Machine-learning estimates, not calculations

Compound; Method; Remark; Work of separation [J/m2]
hexagonal Mo2GaC(10-12) covered by TaN(10-10) (P-6m2); ML-r2SCAN+rVV10; -; 2.56
cubic AlAs(110) covered by hexagonal Nb4AlC3(0001); ML-r2SCAN+rVV10; this method failed a lab check: work of separation; 2.7
tetragonal Cu2CdSiTe4(001) covered by hexagonal GaS(0001); ML-r2SCAN+rVV10; -; 0.26
Pm-3m HoTl(110) on R-3m Sb(0001); ML-r2SCAN+rVV10; -; 1.17
tetragonal TiAl3(001) covered by hexagonal Be(0001); ML-r2SCAN+rVV10; -; 3.48
cubic TiRu(111) covered by cubic YIr2(100); ML-r2SCAN+rVV10; -; 4.1
hexagonal Ru7B3(0001) covered by rhombohedral Bi4Se3(0001); ML-r2SCAN+rVV10; -; 2.62
monoclinic InTaO4(010) covered by tetragonal VNi3(001); ML-r2SCAN+rVV10; this method failed a lab check: work of separation; 3.05
tetragonal Mo2N(100) covered by hexagonal TaB2(0001); ML-r2SCAN+rVV10; -; 4.75
cubic Cs2TeCl6(111) covered by cubic RbI(100); ML-r2SCAN+rVV10; -; 0.17
L21 Co2MnSn(111) covered by monoclinic MoO2(010); ML-r2SCAN+rVV10; -; 2.49
Zr(0001)–BaO-terminated cubic perovskite-type BaTiO3(001) interface; ML-r2SCAN+rVV10; this method failed a lab check: a work of adhesion's change between two substrates; 1.45
Pbcn FeAl3Si2(100) on I41/amd Sn(100); ML-r2SCAN+rVV10; -; 1.28
Pnma ZrGe(010) on P4/nmm ZrSiS(001); ML-r2SCAN+rVV10; -; 1.37
orthorhombic HfSi(001) covered by tetragonal Ta2Si(101); ML-r2SCAN+rVV10; -; 3.37
cubic NbC(100) covered by tetragonal TaO2(110); ML-r2SCAN+rVV10; -; 1.11
rhombohedral MgAl2Se4(0001) covered by rhombohedral NaHF2(01-12); ML-r2SCAN+rVV10; -; 0.21
Pb(111) on SnO2-ended BaSnO3(001) (cubic perovskite structure); ML-r2SCAN+rVV10; this method failed a lab check: a work of adhesion's change between two substrates; 0.95
cubic Ca(100) covered by cubic SrMg(100); ML-r2SCAN+rVV10; -; 1.14
cubic LaN(100) covered by D88 Ti5Si3(10-10); ML-r2SCAN+rVV10; this method failed a lab check: work of separation; 2.58
fcc Cu(111) covered by cubic ZrB12(100); ML-r2SCAN+rVV10; -; 3.01
rhombohedral RbHoO2(0001) covered by cubic Ge(111); ML-r2SCAN+rVV10; -; 0.44
orthorhombic AlGaN2(010) [wurtzite (10-10)] covered by cubic HoTl(110); ML-r2SCAN+rVV10; this method failed a lab check: work of separation; 2.42
tetragonal Sr2TiO4(001) covered by tetragonal FePt(001); ML-r2SCAN+rVV10; this method failed a lab check: work of separation; 0.72